Machine-learning estimates for possibly hypothetical materials (not calculations).

Calculations on CaEuF4 (No. 140) with ML-DFT-r2SCAN (remark: without LO-TO splitting) yield a highest-frequency Γ mode without LO–TO splitting of 403 cm⁻¹.